Read every value below as a machine-learned estimate of what the stated method would give, not as a calculation or measurement. Some random noise has been added.

In ML-predicted r²SCAN+rVV10, the relaxed work of separation associated with Ir (111) deposited over O at a coverage of 0.67 ML on Ta₂O₅ (110) (remark: this method failed a lab check: a work of adhesion's change between two substrates) is 0.2 J/m^2.
Entry for Ni (001) on baddeleyite-type HfO₂ (1̄11) with Cl at an areal density of 13.7 nm^-2 where the two meet (remark: not checked against measurements): ML-predicted r²SCAN work of separation (relaxed separated slabs minus the joined interface, per unit area, with the impurity on its preferred side) = 0.40 J/m^2.
As for As at the C position neighboring Sb at the Si position in 4H-SiC (P6₃mc, No. 186), the binding energy E_b (neutral pair from neutral constituents, energy released on pairing) with ML-predicted HSE06 comes out at 0.22 eV.
Note on Sr on Sn's site next to interstitial Ti in rutile SnO2 (P42/mnm): complex binding energy (neutral pair from neutral constituents, > 0 is attractive) with ML-predicted HSE06 is about 5.7 eV.
For a substitutional In atom at the Hf₅Ge₃/Si (110) interface (remark: an idealized interface), the ML-predicted r²SCAN bulk-to-interface segregation energy is -1.2 eV.
In the case of Sc on the Mg site complexed with S on the O site in rock-salt MgO, the E_b (positive = bound) for neutral defects from ML-predicted HSE06 is -0.1 eV.
Result for Be substituting for Si at an interface site in the a-Y₀.₆B₀.₄O₁.₅/Si (001) stack (remark: an idealized interface; a learned potential made the glass), ML-predicted r²SCAN level, bulk-to-interface transfer energy (dopant energy at the best interface site minus that in the semiconductor): -0.97 eV.
We consider the V$_{\mathrm{Hf}}$-W$_{\mathrm{Hf}}$ associate in ferroelectric orthorhombic hafnium oxide, for which the ML-predicted HSE06 association energy (positive if bound) for neutral pair from neutral constituents is 2.76 eV.
The ML-predicted HSE06 functional places the binding energy Eb (neutral defects, > 0 is attractive) for Pd incorporated on the Mg sublattice adjacent to a N interstitial in MgO at 4.96 eV.
If ML-predicted HSE06 is used for a monovacancy with three As and one Sb substituted in its first shell in α-germanium, the resulting full dissociation energy (cost of separating the cluster into a vacancy and individual dopants, all neutral) is 6.1 eV.
Result for the (Re_Si–Sn_Si) defect complex in zincblende SiGe (ordered arrangement of the alloy atoms), ML-predicted HSE06 level, binding energy E_b for neutral pair from neutral constituents (energy cost of separating the pair): 0.3 eV.
